Source of all values: a machine-learned model estimating the named method's output, not calculations or measurements. Some random noise has been added.

This section concerns the nearest-neighbour configuration of Mo on the W sublattice and an interstitial C atom in WSe2 (P63/mmc), whose complex binding energy (sum of the two neutral formation energies minus that of the neutral pair) in ML-predicted HSE06 is 0.54 eV.
Going by ML-predicted HSE06, the pairing energy (isolated neutral defects minus neutral pair, positive if bound) for ZnSe containing the F_Se substitutional defect and a single O interstitial as nearest neighbours should be about 3.39 eV.
The entry for the nearest-neighbour configuration of interstitial Zn and substitutional Na on the W site in bulk 2H-WS2 (remark: all defects neutral) records the ML-predicted HSE06 binding energy as about 2.6 eV.
Q: What is the ML-predicted HSE06 defect-defect binding energy for the 1NN complex of interstitial Fe with Ag substituting for Si in zircon, ZrSiO4 (remark: all defects neutral)? A: 6.01 eV.
This section concerns the As_Mg substitutional defect in the first coordination shell of the C_O substitutional defect in MgO (Fm-3m), whose binding energy (energy released when two neutral defects form a neutral pair) in ML-predicted HSE06 is 7.2 eV.
In the ML-predicted HSE06 description of the 1NN complex of the La monovacancy with a single Ba atom replacing La in rhombohedral LaAlO3 (remark: all defects neutral), the pairwise binding energy is -1.3 eV.
This section concerns a single C atom replacing B immediately neighbouring an interstitial Ru atom in BAs (F-43m), whose pair binding strength (energy by which the neutral pair lies below its separate neutral constituents) in ML-predicted HSE06 is 0.27 eV.
At the ML-predicted HSE06 level, the binding energy (neutral pair relative to its separate neutral parts, positive if bound) for one N atom in an interstitial position paired with substitutional Ba on the La site at nearest-neighbour distance in La2O3 is 1.0 eV.
The value we adopt for the ML-predicted HSE06 binding energy (energy released when two neutral defects form a neutral pair) of 4H-SiC containing an interstitial Zn atom and the P_C substitutional defect as nearest neighbours is 1.2 eV.
The defect-pair binding energy obtained with ML-predicted HSE06 for Cu occupying one Hf site and the Fe_i defect on neighbouring sites in Hf0.5Zr0.5O2 in hafnia's polar orthorhombic form, with Hf and Zr in alternate (001) planes (remark: all defects neutral) is 5.99 eV.
The pair binding energy that ML-predicted HSE06 assigns to the Hf_i defect in the first coordination shell of As on the Ga sublattice in GaSb (remark: all defects neutral) is 1.1 eV.
Applied to the 1NN complex of the As-on-S substitution with an extra Na atom on the monolayer in monolayer MoS2, ML-predicted HSE06 gives the neutral-pair binding energy (positive when the pair is more stable than its separate neutral parts) as 2.0 eV.
For the pairing energy (isolated neutral defects minus neutral pair, positive if bound) of Co on the Mo sublattice as a nearest neighbour of an extra Ti atom on the monolayer in monolayer MoS2, ML-predicted HSE06 yields 4.6 eV.
Note that the ML-predicted HSE06 pair binding energy (neutral charge states, negative if unbound) for Na occupying one Cu site and the Cu monovacancy on neighbouring sites in Cu2O (Pn-3m) is 0.9 eV.
In the ML-predicted HSE06 description of ZnTe containing a vacant Te site and substitutional As on the Zn site as nearest neighbours, the pair stabilization energy (energy saved by combining two neutral defects into a neutral complex) is 1.6 eV.
